ML estimates for real and hypothetical materials

Calculations on InP/Al0.125Ga0.875As0.25Sb0.75 on Zn0.25Cd0.3125Mg0.4375S0.75Se0.25(001) with ML-HSE06 with spin–orbit coupling (remark: this method failed a lab check) yield a ΔE_c (Al0.125Ga0.875As0.25Sb0.75 relative to InP) of 0.46 eV. Calculations on an InxAl1−xSb (x = 0.375)/InxAl1−xAs (x = 0.9375) heterostructure, strained to InAs (001) with ML-HSE06 with spin–orbit coupling (remark: this method failed a lab check) yield a ΔE_c (In0.9375Al0.0625As relative to In0.375Al0.625Sb) of -1.27 eV.